We used a machine-learned model to estimate what the named method would give for every value below; these are not calculations or measurements. Some random noise has been added.

ML-predicted r2SCAN | substitutional Sb at the interface that Si(111) forms with MgGa2 (remark: an idealized interface) | segregation energy (minimum dopant energy over interface sites minus its energy within the semiconductor) | -1.3 eV
This section concerns an interface between Hf5Ge3 and Si(110) containing the Li_i defect (remark: an idealized interface), whose segregation energy (dopant energy at the best interface site minus that inside the semiconductor) in ML-predicted r2SCAN is -1.09 eV.
For reference, the ML-predicted r2SCAN segregation energy (energy change on moving the dopant from inside the semiconductor to its most stable interface site) for a single Nb interstitial in the interfacial region of Al/Si(100) (remark: an idealized interface) is about -1.60 eV.
Evaluating the dopant segregation energy for a single Zr interstitial where ScGa2 (relaxed from COD 1523235) meets SiGe(100) (remark: an idealized interface) with ML-predicted r2SCAN gives -2.44 eV.
The ML-predicted r2SCAN result for the best-site segregation energy of the P_Ge substitutional defect at the interface between MoSi2 and Ge(110) (remark: an idealized interface) is about -1.32 eV.
Based on ML-predicted r2SCAN, the segregation energy per atom (most stable interface position minus a position inside the semiconductor) for one B atom in an interstitial position at the boundary between SiGe(100) and a film of Ca5Ge3 (relaxed from COD 1525750) (remark: an idealized interface) is estimated at -3.37 eV.
For the bulk-to-interface transfer energy (dopant energy at the best interface site minus that in the semiconductor) of an extra S atom between lattice sites at the interface between Si0.9Ge0.1O2 and Si(100) (remark: an idealized interface; a learned potential made the glass), ML-predicted r2SCAN yields -1.8 eV.
In the case of the Sn/Ge(111) heterointerface hosting the vanadium interstitial (remark: an idealized interface), the segregation energy (dopant energy at the best interface site minus that inside the semiconductor) from ML-predicted r2SCAN is -2.68 eV.
Question: For the Se_Si substitutional defect where NiSi2 meets Si(110) (remark: an idealized interface), what is the energy of segregation (dopant at the optimal interface site minus dopant in the semiconductor) in ML-predicted r2SCAN? Answer: about -1.5 eV.
When Mn at an interstitial site in the interfacial region of Mo (bcc)/Si(110) (remark: an idealized interface) is treated with ML-predicted r2SCAN, the minimum segregation energy (interface minus semiconductor interior, at the most favourable site) is -2.55 eV.
Estimated interfacial segregation energy (energy at the preferred interface site, taking the semiconductor interior as zero) for substitutional B on the Si site at the interface that Si(100) forms with Cu3Se2 (relaxed from COD 9009856) (remark: an idealized interface) (ML-predicted r2SCAN): -0.22 eV.
Next is Zn on a host lattice site at the buried interface of ScRh (relaxed from COD 2310892)-covered SiGe(110) (remark: an idealized interface), where ML-predicted r2SCAN puts the bulk-to-interface segregation energy at about -1.00 eV.
The table lists the ML-predicted r2SCAN segregation energy (energy change on moving the dopant from inside the semiconductor to its most stable interface site) for Ga substituting for Si at the junction of Nb3Ge and Si(111) (remark: an idealized interface) as -1.0 eV.
ML-predicted r2SCAN | an interstitial Ag atom at an interface site in the Lu0.8Ti0.2O1.6/Si(100) stack (remark: an idealized interface; a learned potential made the glass) | interfacial dopant segregation energy | about -0.7 eV
For a system consisting of a single Hf interstitial at the junction of MoNi3 (relaxed from COD 1522820) and Si(110) (remark: an idealized interface), the ML-predicted r2SCAN dopant segregation energy is about -3.1 eV.
In this work, the interfacial segregation energy for an interstitial W atom where YPb2 (relaxed from COD 1523371) meets Si(111) (remark: an idealized interface) at the ML-predicted r2SCAN level is -1.5 eV.
